Estimates, from a fitted model

Columns: ML-estimated bandgap [eV]; ML-estimated incompressibility [GPa]
Ag3LiSe4Ti = 1.71 36
Cu0.6Ag2.4AsS4 = 1.57 55
BrLiO3 = 5.66 30
LiLa3O5 = 5.16 110
ZrS1.9Te0.1 = 1.39 38
In1.75Ga0.25CuS3.5 = 1.57 63
Si0.096Sn0.022Ge0.3528Te0.5292 = 0.69 33
Cd3Cl2Te2 [I2_13] = 2.66 30
GaNaSe2 = 2.93 31
Cs2Ge3HgSe8 = 2.17 18
Gd2Se1.25Te0.75O = 1.71 68
EuS4SiTl = 1.76 32
Sn0.39Ge0.61O2 = 4.05 190
Nb3Te0.15Se9.85Br3 = 1.05 23
GaS6Sm3 = 2.65 75
TmV0.7Nb0.3S4 = 1.32 64
Rb4Ge3B5.98N0.02O17 = 5.39 62
In0.25Ga0.75As0.6P0.4 = 1.66 75
Cl5O4Ru2 = 1.21 16
Se0.94Ge0.06Te0.03Pb0.97 = 0.25 51
Al0.8Ga0.2N = 5.32 200
Bi0.1Sb1.9Te3 = 0.23 37
SI4 = 1.62 10
SbS0.9O0.1Br = 2.15 21